glassy Hf0.59Bi0.2Nb0.18Zn0.03O1.96
functional: ML-r2SCAN with HSE06's shift
remark: a learned potential made the glass; this method failed a lab check
predicted optical band gap (Tauc): 4.1 eV

amorphous Hf55Si29La16 oxide
functional: ML-r2SCAN with HSE06's shift
remark: a learned potential made the glass; this method failed a lab check
predicted optical band gap (Tauc): 5.8 eV

glassy Ta0.45Ge0.31Si0.15Ti0.09O2.225
functional: ML-r2SCAN with HSE06's shift
remark: a learned potential made the glass; this method failed a lab check
predicted optical band gap (Tauc): 4.8 eV

glassy Sb21Se7Te55Zn17
functional: ML-r2SCAN with HSE06's shift
remark: a learned potential made the glass; this method failed a lab check
predicted optical band gap (Tauc): 0.8 eV

glassy Hf0.63Al0.22La0.15O1.815
functional: ML-r2SCAN with HSE06's shift
remark: a learned potential made the glass; this method failed a lab check
predicted optical band gap (Tauc): 5.6 eV

glassy Sn0.34Ge0.26Mg0.22W0.18O1.96
functional: ML-r2SCAN with HSE06's shift
remark: a learned potential made the glass; this method failed a lab check
predicted optical band gap (Tauc): 3.9 eV

amorphous Sr49Si32P19 oxide
functional: ML-r2SCAN with HSE06's shift
remark: a learned potential made the glass; this method failed a lab check
predicted optical band gap (Tauc): 6.2 eV

glassy Si0.87Hf0.13O2
functional: ML-r2SCAN with HSE06's shift
remark: a learned potential made the glass; this method failed a lab check
predicted optical band gap (Tauc): 6.6 eV

glassy HfSiZrOxNy (Hf:Si:Zr = 43:36:21, O:N = 94:6)
functional: ML-r2SCAN with HSE06's shift
remark: a learned potential made the glass; this method failed a lab check
predicted optical band gap (Tauc): 4.8 eV

glassy Zr0.92Ge0.08O2
functional: ML-r2SCAN with HSE06's shift
remark: a learned potential made the glass; this method failed a lab check
predicted optical band gap (Tauc): 5.1 eV

glassy Hf0.61Si0.21La0.11Al0.07O1.91
functional: ML-r2SCAN with HSE06's shift
remark: a learned potential made the glass; this method failed a lab check
predicted optical band gap (Tauc): 5.8 eV

glassy Sn0.71La0.22Zn0.07O1.82
functional: ML-r2SCAN with HSE06's shift
remark: a learned potential made the glass; this method failed a lab check
predicted optical band gap (Tauc): 2.9 eV

glassy Ta0.56B0.32Y0.12O2.06
functional: ML-r2SCAN with HSE06's shift
remark: a learned potential made the glass; this method failed a lab check
predicted optical band gap (Tauc): 4.9 eV

glassy Ge0.39Ta0.32W0.26Al0.03O2.405
functional: ML-r2SCAN with HSE06's shift
remark: a learned potential made the glass; this method failed a lab check
predicted optical band gap (Tauc): 4.4 eV

glassy Y0.73Ca0.17Ti0.1O1.465
functional: ML-r2SCAN with HSE06's shift
remark: a learned potential made the glass; this method failed a lab check
predicted optical band gap (Tauc): 4.7 eV

glassy B0.54Ge0.46O1.73
functional: ML-r2SCAN with HSE06's shift
remark: a learned potential made the glass; this method failed a lab check
predicted optical band gap (Tauc): 5.9 eV